In place of calculations or measurements, all entries below give a machine-learned model's estimate of what the named method would yield. Some random noise has been added.

We consider Pt_Zr–v_O in monoclinic ordered Hf0.5Zr0.5O2 (Pc, alloy in an ordered configuration), for which the estimated HSE06 E_bind (energy cost of separating the pair) for neutral defects is about 4.4 eV.
Estimated r2SCAN puts the segregation energy per atom (most stable interface position minus a position inside the semiconductor) for the Ru_i defect at the plane of contact between Hf₅Ge₃ (Mn5Si3 type) and Si(110) (remark: an idealized interface) at -2.9 eV.
System: Mo on the Ce site complexed with an O self-interstitial in fluorite CeO2; functional: estimated HSE06; E_bind (positive if bound) for neutral defects: 1.31 eV.
The estimated HSE06 value of the binding energy (positive if they attract) (between neutral defects) for the complex formed by the Mn interstitial and a Br dopant on an O site (Mnᵢ–Br_O) in A-La₂O₃ is -0.9 eV.
Within estimated HSE06, the binding energy (positive if they attract) (between neutral defects) for the cobalt–tantalum complex (Co_Ga–Ta_Ga) in gallium antimonide-I comes to about 0.6 eV.
For a Ta–Cr defect pair (Ta_i–Cr_i) in BN (F-43m, #216), the association energy (energy cost of separating the pair) for neutral defects expected from estimated HSE06 is 3.49 eV.
Estimated r2SCAN predicts the interface segregation energy for an extra Li atom between lattice sites placed at the Mo₂B-on-Si(001) interface (remark: an idealized interface) to be -0.1 eV.
As for the V_Si–Mn_i complex in silicon (Si), the binding energy E_b (neutral pair from neutral constituents, energy cost of separating the pair) with estimated HSE06 comes out at 3.6 eV.
With estimated r2SCAN+rVV10, the relaxed work of separation (cost per unit area of detaching the film, with the impurity on the more favourable face) for the Ta(110)/NaCl(001) boundary decorated with S at 0.40 monolayer coverage (remark: this method failed a lab check: a work of adhesion's change between two substrates) is 0.3 J m-2.
With the estimated r2SCAN functional, the segregation energy (minimum dopant energy over interface sites minus its energy within the semiconductor) for an interstitial H atom at the plane of contact between CaSi (CrB type) and Si(110) (remark: an idealized interface) works out to -1.2 eV.
Going by estimated r2SCAN+rVV10, the relaxed work of separation for TaSi₂(10-11) coated with Pb(001), with 8.1e14 atoms/cm² of Cl at the boundary (remark: this method has passed no lab check, and failed one on pairs that react) should be 0.5 J m-2.
Property: complex binding energy for neutral defects (positive if bound); system: Cl in an interstitial position adjacent to substitutional Nb (Cl_{i}–Nb_{Ge}) in Ge; estimated HSE06 value: about 2.0 eV.
